{"formula": "Rb1 S4 Y1", "sg": "P4/nbm", "case": "at 300 K", "xc": "ML-DFT-r2SCAN", "isotopically pure lattice thermal conductivity [W m⁻¹ K⁻¹]": 2.80}
{"formula": "Cs1 Li1 Na1 Sb1", "sg": "Pmn21", "case": "temperature: 300", "xc": "ML-r²SCAN+rVV10", "r2SCAN-BTE orientationally averaged lattice thermal conductivity at room temperature in the isotopically pure limit [W m⁻¹ K⁻¹]": 0.87}
{"formula": "Tl3LaY2Te6", "sg": "C2/m", "case": "temperature: 300", "xc": "ML-r²SCAN+rVV10", "r2SCAN-BTE orientationally averaged lattice thermal conductivity at room temperature in the isotopically pure limit [W m⁻¹ K⁻¹]": 0.89}
{"formula": "Ba3 Cu1 S9 U2", "sg": "Cm", "xc": "ML-r²SCAN+rVV10", "r2SCAN-BTE orientationally averaged lattice thermal conductivity at room temperature in the isotopically pure limit [W m⁻¹ K⁻¹]": 0.98}
{"formula": "Fr1 S2 Y1", "sg": "R-3m", "case": "temperature: 300", "xc": "ML-r²SCAN+rVV10", "r2SCAN-BTE orientationally averaged lattice thermal conductivity at room temperature in the isotopically pure limit [W m⁻¹ K⁻¹]": 3.7}
{"formula": "Ag1 Cs1 Fe3 Rb1 Te6", "sg": "C2/c", "case": "temperature: 300", "xc": "ML-DFT-r2SCAN", "r2SCAN-BTE orientationally averaged lattice thermal conductivity at room temperature in the isotopically pure limit [W m⁻¹ K⁻¹]": 0.323}
{"formula": "B1 Cr1 Mn1 O4", "sg": "Pnma", "case": "at 300 K", "xc": "ML-r²SCAN+U", "isotopically pure lattice thermal conductivity [W m⁻¹ K⁻¹]": 11.2}
{"formula": "CuMn2(P2O7)2", "sg": "P-1", "case": "at 300 K", "xc": "ML-DFT-r2SCAN", "isotopically pure lattice thermal conductivity [W m⁻¹ K⁻¹]": 3.3}
{"formula": "Sr2Fe2O5", "sg": "Imma", "case": "at 300 K", "xc": "ML-r²SCAN+U", "isotopically pure lattice thermal conductivity [W m⁻¹ K⁻¹]": 2.53}
{"formula": "Ca1 Mg1 O2", "sg": "Pnma", "case": "at 300 K", "xc": "ML-DFT-r2SCAN", "isotopically pure lattice thermal conductivity [W m⁻¹ K⁻¹]": 7.8}
{"formula": "Ba1 O5 Sb2 Zn1", "sg": "Pbcm", "case": "at 300 K", "xc": "ML-DFT-r2SCAN", "isotopically pure lattice thermal conductivity [W m⁻¹ K⁻¹]": 1.69}
{"formula": "F8 Pb2 Ru1", "sg": "C2/m", "case": "at 300 K", "xc": "ML-DFT-r2SCAN", "isotopically pure lattice thermal conductivity [W m⁻¹ K⁻¹]": 0.91}
{"formula": "In1 S5 Sr2 Ti1", "sg": "Cmc21", "case": "at 300 K", "xc": "ML-r²SCAN+rVV10", "isotopically pure lattice thermal conductivity [W m⁻¹ K⁻¹]": 1.79}
{"formula": "Au2 Mg1 O4", "sg": "I41/a", "case": "at 300 K", "xc": "ML-DFT-r2SCAN", "isotopically pure lattice thermal conductivity [W m⁻¹ K⁻¹]": 5.1}
{"formula": "K1 Mg1 Sb1", "sg": "P63/mmc", "case": "at 300 K", "xc": "ML-r²SCAN+rVV10", "isotopically pure lattice thermal conductivity [W m⁻¹ K⁻¹]": 3.5}
{"formula": "K2 Na14 O14 Se3", "sg": "Immm", "case": "at 300 K", "xc": "ML-DFT-r2SCAN", "isotopically pure lattice thermal conductivity [W m⁻¹ K⁻¹]": 1.61}
{"formula": "Cs3VSe4", "sg": "Pnma", "case": "temperature: 300", "xc": "ML-DFT-r2SCAN", "r2SCAN-BTE orientationally averaged lattice thermal conductivity at room temperature in the isotopically pure limit [W m⁻¹ K⁻¹]": 0.240}
{"formula": "Cd1 Mn1 Se1 Te1", "sg": "R3m", "xc": "ML-r²SCAN+rVV10", "r2SCAN-BTE orientationally averaged lattice thermal conductivity at room temperature in the isotopically pure limit [W m⁻¹ K⁻¹]": 5.0}
{"formula": "Fe1 Mn2 O6 Sb1", "sg": "R3", "case": "at 300 K", "xc": "ML-r²SCAN+U", "isotopically pure lattice thermal conductivity [W m⁻¹ K⁻¹]": 6.4}
{"formula": "Ca3 O6 Te1", "sg": "P21/c", "xc": "ML-DFT-r2SCAN", "r2SCAN-BTE orientationally averaged lattice thermal conductivity at room temperature in the isotopically pure limit [W m⁻¹ K⁻¹]": 3.3}
{"formula": "AgCd2AlSe4", "sg": "I-42m", "case": "at 300 K", "xc": "ML-r²SCAN+rVV10", "isotopically pure lattice thermal conductivity [W m⁻¹ K⁻¹]": 1.45}
{"formula": "BiSc(NdO3)2", "sg": "R-3", "xc": "ML-r²SCAN+rVV10", "r2SCAN-BTE orientationally averaged lattice thermal conductivity at room temperature in the isotopically pure limit [W m⁻¹ K⁻¹]": 1.96}
{"formula": "alpha-Gd2NCl3", "case": "at 300 K", "xc": "ML-DFT-r2SCAN", "isotopically pure lattice thermal conductivity [W m⁻¹ K⁻¹]": 1.39}
{"formula": "Ga1 O4 Si1 Tl1", "sg": "P31c", "case": "at 300 K", "xc": "ML-DFT-r2SCAN", "isotopically pure lattice thermal conductivity [W m⁻¹ K⁻¹]": 1.27}
{"formula": "F6 Ge1 Hg1", "sg": "R-3", "case": "at 300 K", "xc": "ML-DFT-r2SCAN", "isotopically pure lattice thermal conductivity [W m⁻¹ K⁻¹]": 1.81}
{"formula": "F19 O2 P4 Tl3", "sg": "C2/c", "xc": "ML-DFT-r2SCAN", "r2SCAN-BTE orientationally averaged lattice thermal conductivity at room temperature in the isotopically pure limit [W m⁻¹ K⁻¹]": 0.45}
{"formula": "Ag1 F6 Fe3 Na2 O3", "sg": "P-1", "case": "at 300 K", "xc": "ML-r²SCAN+U", "isotopically pure lattice thermal conductivity [W m⁻¹ K⁻¹]": 1.75}
{"formula": "Mg4 Se5 Zn1", "sg": "R3m", "xc": "ML-DFT-r2SCAN", "r2SCAN-BTE orientationally averaged lattice thermal conductivity at room temperature in the isotopically pure limit [W m⁻¹ K⁻¹]": 14.9}
{"formula": "As3 K12 Sb1 Se12", "sg": "I-42m", "case": "temperature: 300", "xc": "ML-DFT-r2SCAN", "r2SCAN-BTE orientationally averaged lattice thermal conductivity at room temperature in the isotopically pure limit [W m⁻¹ K⁻¹]": 0.32}
{"formula": "As1 Rb2 S3", "sg": "C2/m", "case": "at 300 K", "xc": "ML-DFT-r2SCAN", "isotopically pure lattice thermal conductivity [W m⁻¹ K⁻¹]": 0.49}
{"formula": "Np1 Pu1 Rb2 Se4", "sg": "P2/m", "case": "at 300 K", "xc": "ML-r²SCAN+rVV10", "isotopically pure lattice thermal conductivity [W m⁻¹ K⁻¹]": 2.44}
{"formula": "Ga1 Hg2 Li1 S4", "sg": "I-42m", "case": "temperature: 300", "xc": "ML-r²SCAN+rVV10", "r2SCAN-BTE orientationally averaged lattice thermal conductivity at room temperature in the isotopically pure limit [W m⁻¹ K⁻¹]": 0.90}